Within ML-DFT-r2SCAN, CaBeNbSi3 [P-3m1] is found to have a transverse contraction ratio of 0.22.
Within ML-r²SCAN shifted to the HSE06 gap, sodium gold fluoride (Na5AuF8) [I-4, No. 82] is found to have a long-wavelength Δn of 0.05.
Tm4Ag3S12O3 [P-1, No. 2] was studied in ML-DFT-r2SCAN, where its K equals 58 GPa.
Sr2(PO4)Br [Pbcm, No. 57] was studied in ML-r²SCAN shifted to the HSE06 gap, where its refractive index along the c axis at 589 nm equals 1.7.
Within ML-DFT-r2SCAN, Cs2Tl2Pb intermetallic [C2/c, No. 15] is found to have a transverse contraction ratio of 0.29.
Within ML-r²SCAN+U, TlCrF6 [R-3] is found to have a c-axis electron effective mass of 0.8 m_0.
zinc platinum germanide (Zn3Pt4Ge) [R-3m, No. 166] was studied in ML-DFT-r2SCAN, where its worst-axis resistivity scaling figure of merit ρ0 × λ equals 13 ×10⁻¹⁶ Ω m².
Within ML-r²SCAN+rVV10, Ba9H13Se9NO [C2/c, No. 15] is found to have a c-axis electron effective mass of 1.0 m_0.
lanthanum magnesium niobium nitride (LaMg2NbN4) [Pmn21, No. 31] was studied in ML-DFT-r2SCAN, where its binding energy of the hole polaron equals 161 meV.
InGeAsO6 [P321, No. 150] was studied in ML-r²SCAN+rVV10 shifted to the HSE06 gap, where its long-wavelength Δn equals 0.03.
Within ML-DFT-r2SCAN, cesium calcium bismuth oxide (Cs3Ca2BiO6) [C2/m, No. 12] is found to have a density of states effective mass for electrons of 0.6 m_0.
K2CrY2F8 [P21/c] was studied in ML-r²SCAN+U, where its zero-point energy equals 41 meV atom⁻¹.
Within ML-r²SCAN+rVV10 shifted to the HSE06 gap, RuH3O3 [P21/c, No. 14] is found to have a double refraction for 589 nm light of 0.5.
Ca6La2ScAl27 [Pm] was studied in ML-DFT-r2SCAN, where its σ_abs/V for a small spherical nanoparticle in water at λ = 400–700 nm equals 11 μm²/μm³.
Tb(SeS3)Cl [Pnma, No. 62] was studied in ML-DFT-r2SCAN, where its first-moment Debye temperature equals 364 K.
Within ML-DFT-r2SCAN, CuSn2Ru2Pt intermetallic [Cm, No. 8] is found to have a color coordinate L* of 76.
hafnium niobium germanide (Hf4NbGe3) [I4/mmm, No. 139] was studied in ML-DFT-r2SCAN, where its cohesive energy per atom equals 6.1 eV atom⁻¹.
Cs11SbTe4 [I4/m, No. 87] was studied in ML-DFT-HSE06, where its estimated SOC-corrected band gap equals 1.2 eV.
TiNbMn4 intermetallic [P-3m1, No. 164] was studied in ML-DFT-r2SCAN, where its rms band velocity at the Fermi level equals 1.6 ×10⁵ m/s.
Within ML-r²SCAN+U, strontium tantalum oxide (Sr2TaO4) [P21/c, No. 14] (at 300 K) is found to have a median relaxation time of heat-carrying phonons of 8 ps.
Within ML-DFT-r2SCAN, Fe5In intermetallic [C2/m, No. 12] is found to have a fraction of incident sunlight absorbed by an opaque specimen of 38 %.
PrFeSi [Imma] was studied in ML-DFT-r2SCAN, where its bare intraband plasma frequency ħω_p equals 2.0 eV.
HfTi5Zn6 intermetallic [Immm, No. 71] was studied in ML-DFT-r2SCAN, where its σ_abs/V for a small spherical nanoparticle in water at λ = 700–1350 nm equals 4.5 μm²/μm³.
potassium erbium sulfide (KErS2) [R-3m, No. 166] (at 300 K) was studied in ML-r²SCAN+rVV10, where its lattice heat diffusivity equals 3.5 mm²/s.